Machine-learning estimates, not calculations

β-Si3N4, Zr at a site normally held by Si and a single Sn atom replacing Si on neighbouring sites | ML-HSE06 | reaction energy gain for Sn_Si(0) + Zr_Si(0) → Sn_Si–Zr_Si(0) -0.09 eV
Hf0.5Zr0.5O2 in hafnia's polar orthorhombic form, with Hf and Zr in alternate (001) planes, nearest-neighbor pair of a sodium atom occupying a hafnium site and boron at a hafnium site | surrogate HSE06 | neutral binding energy 1.63 eV
Si-I, 1NN complex of one Cl atom in place of a host Si atom with one Ge atom in place of a host Si atom | surrogate HSE06 | binding energy associated with Cl_Si(0) + Ge_Si(0) → Cl_Si–Ge_Si(0) 0.28 eV
β-Ga2O3, Cd on Ga's site next to Zn on Ga's site | ML-HSE06 | binding energy (positive if they attract) (Cd_Ga(+1) + Zn_Ga(+1) → Cd_Ga–Zn_Ga(+2)) 0.19 eV
crystalline InGaZnO4, with Ga and Zn ordered in rows, Be on the In site beside an Al_Ga substitution | estimated HSE06 | energy gain upon Al_Ga(0) + Be_In(0) → Al_Ga–Be_In(0) 0.03 eV
alpha-Al2O3 [R-3c], Li_Al-Zr_Al complex | ML-HSE06 | binding energy with pair and constituents neutral 5.89 eV
anatase TiO2, Co atom at an interstitial site beside Fe in place of one Ti atom | estimated HSE06 | complex binding energy with E_F at mid-gap 0.46 eV
ZrSiO4 [I41/amd], Mg at a Zr site beside Al substituting for Zr | ML-estimated HSE06 | binding energy (positive if they attract) (Al_Zr(0) + Mg_Zr(+1) → Al_Zr–Mg_Zr(+1)) 0.91 eV
wurtzite AlN [P63mc], complex of substitutional calcium on the aluminum sublattice and a nitrogen interstitial | surrogate HSE06 | binding energy (positive if they attract) (Ca_Al(0) + N_i(+1) → Ca_Al–N_i(+1)) 1.24 eV
monoclinic HfO2, silver substituting for hafnium next to magnesium at a hafnium site | estimated HSE06 | Fermi-level-dependent binding energy at mid-gap -0.99 eV
zinc-blende GaAs, H at an interstitial site with a single Co interstitial as its nearest neighbour | estimated HSE06 | binding energy for all-neutral constituents 1.75 eV
fluorite CaF2, Sc at a Ca site beside Mg on the Ca site | estimated HSE06 | association energy for Mg_Ca(0) + Sc_Ca(-1) → Mg_Ca–Sc_Ca(-1) 0.3 eV